Predictions of a model fitted to DFT for materials that may not exist.

Pnma Cr3C2(001) on Pm-3m TbZn(110)
functional: ML-r2SCAN+rVV10
remark: this method failed a lab check
interfacial work of separation: 3.39 J/m²

KYO2 in Pbca
functional: ML-DD-r2SCANH
predicted bandgap: 6.72 eV

a-La0.53P0.36Ba0.11O0.775N0.687
functional: ML-r2SCAN with HSE06's shift
remark: a learned potential made the glass; this method failed a lab check
predicted E_Tauc: 3.55 eV

hafnium germanate in P2/c
functional: ML-r2SCANh
static k value: 17.2

amorphous 68ZrO2·32ZnO
functional: ML-r2SCAN
remark: a learned potential made the glass
static k value: 21.7

Sr4ZnPbC2 in P-6m2
functional: ML-r2SCAN
predicted bandgap: 0.00 eV

Cd5SeS4 in Cc, (Cd_Se + Se_Cd) defect complex, charge: 0
functional: ML-r2SCAN+rVV10
energy required to interchange two atoms on nearby lattice sites: 4.43 eV

film of Cr(110) on MgO(001)
functional: ML-r2SCAN+rVV10 with HSE06 band edges
Ec − EF at the interface: 2.91 eV